monoclinic ZrTlCsTe$_{2}$Se (P2$_{1}$/c) by ML-r2SCAN+rVV10, without spin-orbit coupling, averaged at 300 K, over all directions => mean hole mass 0.71 mₑ
tetragonal Ta$_{2}$CeCsO$_{7}$ (P4/mmm) by ML-r2SCAN+U => hole mass 21.1 m_e
Cs2SbF5 (Cmcm) by ML-r²SCAN => hole mass 11.8 m_e
tetragonal BeCa$_{24}$Li$_{2}$Sb$_{15}$Cl$_{7}$ (I$\bar{4}$) by ML-r²SCAN => hole mass 1.18 m_e
BaCoClO6 (Cmc21) by ML-r²SCAN => hole mass 11.4 m_e
monoclinic Be$_{2}$AgNaF$_{6}$ (C2/c) by ML-r²SCAN => hole mass 20.4 m_e
triclinic Ti$_{8}$Ga$_{7}$SbF$_{48}$ (P$\bar{1}$) by ML-r2SCAN+U+rVV10 => hole mass 18.3 m_e
orthorhombic PaPdNaS$_{3}$ (Cmcm) by ML-r2SCAN+rVV10 => hole mass 1.69 m_e
monoclinic Ge$_{10}$H$_{4}$Br$_{2}$ (P2$_{1}$/c) by ML-r2SCAN+rVV10 => hole mass 0.48 m_e
triclinic Zn$_{3}$(HPO$_{4}$)(TiO$_{3}$)$_{2}$·H$_{2}$O (P$\bar{1}$) by ML-r²SCAN => hole mass 6.0 m_e
SiAs4S4 (I-4) by ML-HSE06+SOC => hole mass 1.30 m_e
Ba7Ca2Mn3Ge2O20 (Cc) by ML-r2SCAN+U => hole mass 14.9 m_e
monoclinic C$_{11}$H$_{10}$O$_{3}$N$_{2}$Se (Cm) by ML-r2SCAN+rVV10 => hole mass 6.2 m_e
orthorhombic Ga$_{2}$BeSiN$_{4}$ (Pmn2$_{1}$) by ML-r²SCAN => hole mass 1.18 m_e
Ac3Al2CrO9 (P-3m1) by ML-r2SCAN+U => hole mass 4.5 m_e
triclinic ordered Sr$_{0.5}$Ca$_{0.5}$ScAgSe$_{3}$ (P$\bar{1}$) by ML-r²SCAN => hole mass 0.54 m_e
orthorhombic Pb$_{3}$O$_{4}$H$_{2}$ (Pccn) by ML-r²SCAN => hole mass 2.08 m_e
triclinic BiCu$_{2}$Cd$_{2}$TlZrS$_{8}$ (P1) by ML-r2SCAN+rVV10 => hole mass 1.52 m_e
tetragonal Cs$_{11}$Sb$_{3}$O$_{13}$ (P4) by ML-r²SCAN => hole mass 17.3 m_e
triclinic V$_{7}$Nb$_{2}$Mn$_{9}$Sb$_{3}$O$_{33}$ (P$\bar{1}$) by ML-r2SCAN+U => hole mass 11.5 m_e
K2Rb10Na5Tl3I20 (I-4m2) by ML-r2SCAN+rVV10 => hole mass 2.14 m_e
monoclinic WBi$_{2}$O$_{7}$ (P2) by ML-r2SCAN+rVV10 => hole mass 3.06 m_e
monoclinic BiTlLiCl$_{5}$ (C2/c) by ML-r2SCAN+rVV10 => hole mass 1.80 m_e
triclinic K$_{2}$In$_{2}$B$_{2}$P$_{4}$O$_{18}$H$_{2}$ (P$\bar{1}$) by ML-r²SCAN => hole mass 8.4 m_e